Surrogate-model predictions for materials that may not exist.

Compound  Symmetry  Method  Remark  Result
Pr2SiO5  Cm  ML-HSE06  4f levels left out  predicted band gap 5.89 eV
Ti(0001) (P63/mmc)/CsF(110) (Fm-3m) Schottky contact, fit 4  -  ML-r²SCAN+rVV10 with HSE06 band edges  this method failed a lab check  electron barrier 0.86 eV